Machine-learning estimates, not calculations

Na on Al's site next to Y on La's site in rhombohedral LaAlO3 [R-3c] was studied in estimated HSE06 (remark: shallow levels aren't counted), where its (0/−2) defect level above the top of the valence band equals 1 eV.

A Ca-on-Si substitution next to a C-on-Si substitution in quartz (O2Si) [P3_221] was studied in ML-estimated HSE06 (remark: shallow levels aren't counted), where its (+2/+1) defect level above the top of the valence band equals 0.44 eV.

Within ML-estimated HSE06, Cl on O's site next to Mn on Al's site in α-Al2O3 [R-3c] (remark: shallow levels aren't counted) is found to have a (0/−1) defect level above the top of the valence band of 6.83 eV.

Vanadium at an interstitial site next to a Ca-on-Hf substitution in monoclinic HfO2 [P2_1/c] was studied in ML-predicted HSE06 (remark: shallow levels aren't counted), where its (+3/+1) defect level above the top of the valence band equals 0.42 eV.

Mg on La's site next to Si on La's site in hexagonal La2O3 [P-3m1] was studied in ML-HSE06 (remark: shallow levels aren't counted), where its (+2/0) defect level above the top of the valence band equals 0.83 eV.

C on Ga's site next to interstitial Co in wurtzite GaN [P63mc] was studied in ML-predicted HSE06 (remark: shallow levels aren't counted), where its (+2/+1) defect level above the top of the valence band equals 2.69 eV.

Within estimated HSE06, vanadium at an interstitial site next to an As-on-N substitution in wurtzite AlN [P6_3mc] (remark: shallow levels aren't counted) is found to have a (+3/+2) defect level above the top of the valence band of 1.71 eV.

Within estimated HSE06, Mn at an interstitial site next to an Al-on-Si substitution in zinc blende GeSi [F-43m] (chemically ordered alloy) (remark: shallow levels aren't counted) is found to have a (+1/0) defect level above the top of the valence band of 0.57 eV.

Within ML-HSE06, B on Ga's site next to interstitial Mn in β-Ga2O3 [C2/m] (remark: shallow levels aren't counted) is found to have a (+3/+2) defect level above the top of the valence band of 1.56 eV.

Cu at an interstitial site next to Co at an interstitial site in diamond cubic Si [Fd-3m] was studied in ML-predicted HSE06 (remark: shallow levels aren't counted), where its (+1/0) defect level above the top of the valence band equals 0.74 eV.

A Mo-on-Si substitution next to an Ag-on-C substitution in 4H-CSi was studied in ML-estimated HSE06 (remark: shallow levels aren't counted), where its (+1/0) defect level above the top of the valence band equals 1.07 eV.